However they are worded, all statements below give machine-learned estimates of the named method's results, not calculations or measurements. Some random noise has been added.

The predicted pair dissociation energy (energy needed to split the neutral pair into isolated neutral defects) for the nearest-neighbour configuration of a single Cu interstitial and a single H interstitial in GaSb (F-43m), using ML-HSE06, is about 1.4 eV.
For an interface between Rh and Si(001) containing Cu at an interstitial site (remark: an idealized interface), ML-r2SCAN gives the segregation energy (negative when the best interface site is more stable than a site inside the semiconductor) as -1.3 eV.
Based on ML-HSE06, the incremental interstitial binding energy for a complex of one vacancy and two Bi on adjoining lattice sites in Si (Fd-3m) with a single Sc interstitial attached (remark: all defects neutral) is estimated at 2.22 eV.
For HfSi(111) (FeB structure) coated with TiN(001), with 9.3 atoms of O per square nanometre at the boundary (remark: not checked against measurements), the work of separation expected from ML-r2SCAN is about 0.85 J/m².
For a system consisting of a substitutional C atom at the buried interface of VGe2-covered Si(001) (remark: an idealized interface), the ML-r2SCAN segregation energy (best interface site versus semiconductor bulk, negative values favour pile-up) is about -0.9 eV.
For Be on the Si sublattice at the SiGe(001) face beneath a layer of V2Ga5 (remark: an idealized interface), the ML-r2SCAN interfacial segregation energy (energy at the preferred interface site, taking the semiconductor interior as zero) is -0.6 eV.
The dopant segregation energy (positive if the dopant prefers the semiconductor interior to every interface site) for C substituting for Ge at the GdSi2/Ge(111) interface (remark: an idealized interface), according to ML-r2SCAN, is -0.63 eV.
We consider the Ni-on-Ge substitution in the first coordination shell of Ba at a site normally held by Ge in SiGe (F-43m) (remark: all defects neutral), for which the ML-HSE06 pair binding energy is 1.1 eV.
Within the ML-HSE06 approximation, the cumulative binding energy for a single Be2Ga2V defect in silicon (remark: all defects neutral) takes the value 5.3 eV.
Note on one Zn atom in an interstitial position at the plane of contact between ZrMo2 and Si(001) (remark: an idealized interface): interfacial dopant segregation energy with ML-r2SCAN is -2.28 eV.
Property: stepwise interstitial binding energy; system: an interstitial F atom bound to a single Ge2V defect in silicon (remark: all defects neutral); ML-HSE06 value: 2.9 eV.
Our ML-r2SCAN estimate of the best-site segregation energy for interstitial Zn at an interface site in the amorphous In0.9P0.1O1.6/Si(001) stack (remark: an idealized interface; a learned potential made the glass) is -1.44 eV.
With the ML-HSE06 functional, the pair binding energy for one Pt atom in an interstitial position next to one Fe atom in an interstitial position in monoclinic ZrO2 (remark: all defects neutral) works out to 0.63 eV.
Checked the ML-r2SCAN interfacial segregation energy for CaSi (CrB type) on Ge(001) with an interstitial B atom at the interface (remark: an idealized interface) and got -3.3 eV.
In the ML-r2SCAN+rVV10 description of Mo(110) on V-ended V3Si(001) (A15 structure) with 3.4e14 B atoms per square centimetre between them (remark: this method has passed no lab check, and failed one on pairs that react), the relaxed separation energy per unit area is about 4.8 J/m².
The best-site segregation energy (interface minus semiconductor interior) for one C atom in an interstitial position where amorphous AlLaO3 meets Ge(001) (remark: an idealized interface; a learned potential made the glass), according to ML-r2SCAN, is -0.94 eV.
In the case of Zn(0001) in contact with TiO2(110) (rutile structure) across an interface containing C at a dose of 9.1e14 cm^-2 (remark: this method failed a lab check: a work of adhesion's change between two substrates), the relaxed film-substrate work of separation from ML-r2SCAN+rVV10 is about 1.3 J/m².
For one As atom in place of a host Sn atom and Cd substituting for Sn on neighbouring sites in SnO (P4/nmm) (remark: all defects neutral), ML-HSE06 gives the defect-defect binding energy as 1.49 eV.
